Machine-learning estimates, not calculations

tetragonal CuAl₂ (211) on a cubic ScPtSb (110) substrate by estimated r2SCAN+rVV10 (remark: this method failed a lab check: work of separation) → ideal work of separation 2.08 J/m^2
Na(110) on MgF2(100) (rutile structure) by estimated r2SCAN+rVV10 (remark: this method failed a lab check: a work of adhesion's change between two substrates) → ideal work of separation 0.37 J/m^2
interface between Al₃Sc (111) and ZrO₂ (110) (polar orthorhombic hafnia structure) by estimated r2SCAN+rVV10 (remark: this method failed a lab check: a work of adhesion's change between two substrates) → ideal work of separation 1.54 J/m^2
hexagonal Zr₅Ge₃ (101̄0) on a rhombohedral PdCoO₂ (0001) substrate by estimated r2SCAN+rVV10 → ideal work of separation 5.61 J/m^2
Pm-3m TiRe(100) on Cmcm Zr3AlN(001) by estimated r2SCAN+rVV10 → ideal work of separation 5.36 J/m^2
Pm-3m Sr3SnO(100) on Pm-3m Cu3Au(110) by estimated r2SCAN+rVV10 → ideal work of separation 2.08 J/m^2
interface between Al (001) and HfSiO₄ (100) (zircon type) by estimated r2SCAN+rVV10 (remark: this method failed a lab check: a work of adhesion's change between two substrates) → ideal work of separation 0.85 J/m^2
orthorhombic SrNbO₃ (010) on a tetragonal FePt (100) substrate by estimated r2SCAN+rVV10 → ideal work of separation 3.67 J/m^2
cubic Ir₂P (100) on a cubic Cu₃TaSe₄ (110) substrate by estimated r2SCAN+rVV10 (remark: this method failed a lab check: work of separation) → ideal work of separation 1.57 J/m^2
cubic Pb (100) on a cubic SrSe (100) substrate by estimated r2SCAN+rVV10 (remark: this method failed a lab check: work of separation) → ideal work of separation 0.43 J/m^2
cubic Ni₃Si (100) on a hexagonal MoSe₂ (0001) substrate by estimated r2SCAN+rVV10 (remark: this method failed a lab check: work of separation) → ideal work of separation 1.68 J/m^2
cubic Mo (110) on a tetragonal BaSrTi₂O₆ (110) [perovskite (100)] substrate by estimated r2SCAN+rVV10 (remark: this method failed a lab check: work of separation) → ideal work of separation 2.21 J/m^2